Machine-learning estimates (not first-principles results):

the NbIr (101)/Li2O (111) interface was studied in ML-r2SCAN+rVV10 (remark: this method failed a lab check), where its ideal work of separation equals 1.0 J/m2.
Within ML-r2SCAN+rVV10, glassy Pb0.21Se0.39S0.4 (remark: a learned potential made the glass) is found to have a formation energy of -0.1 eV per atom.
Within ML-r2SCAN, an amorphous SiO2–HfO2 dielectric stack incorporating a layer of Li–La–O with cation fractions of 50% Li and 50% La (remark: a learned potential made the glass; this method failed a lab check; the HfO2 is largely crystalline) is found to have a threshold voltage shift ΔVth of -0.78 V.
W2MnKO8 (space group C2/c) was studied in ML-r2SCAN, where its high-frequency relative permittivity equals 4.6.
Within ML-r2SCAN, the (010) surface of Pt31WS32 (space group Imm2) is found to have an E_surf of 1.1 J/m2.
La2CaAuN (space group P4/mmm) was studied in ML-r2SCAN+rVV10, where its enthalpy of formation equals -1.0 eV per atom.
Within ML-r2SCAN, Co2PrGe2 (space group I4/mmm) (remark: without LO-TO splitting) is found to have an ω_max(Γ) of 266 cm^-1.
amorphous C66N20Si14 at 2.351 g/cm³ was studied in ML-r2SCAN+rVV10 (remark: a learned potential made the glass), where its formation energy equals 0.1 eV per atom.
BaSb2S4 (space group P1) was studied in ML-r2SCAN+rVV10, where its enthalpy of formation equals -1.0 eV per atom.
Within ML-r2SCAN+rVV10 with HSE06 band edges, Fm-3m SrO(100) on Fd-3m Ge(110) is found to have a VBM of SrO relative to Ge of -2.6 eV.
Within ML-r2SCAN+rVV10, BeHgTe2 (space group I-42d) is found to have a hole effective mass of 0.5 m_0.
Within ML-r2SCAN with HSE06's shift, glassy Ag0.34As0.32Se0.34 (remark: a learned potential made the glass; this method failed a lab check) is found to have an estimated Tauc bandgap Eg of 0.7 eV.